Machine-learning estimates, not calculations

monoclinic HfO2 (P21/c), nearest-neighbor pair of Ni on the Hf site and Be replacing a Hf atom by ML-HSE06 -> energy lowering upon pairing, Be_Hf(+1) + Ni_Hf(0) → Be_Hf–Ni_Hf(+1) 1.19 eV
SiC, substitutional Cu on the C sublattice diffusing with a C vacancy with charge +1, 3C by surrogate HSE06 -> energy barrier for diffusion (excluding formation) 4.6 eV